A fitted model's guesses for possibly hypothetical materials (not simulated directly):

* orthorhombic NiSi<sub>3</sub> (Cmce, no. 64), (111) surface plane: ML-r²SCAN work function φ 4.65 eV
* tetragonal Zr<sub>4</sub>RuRh<sub>3</sub> (I4/mmm, no. 139), (112) surface plane: ML-r²SCAN work function φ 3.61 eV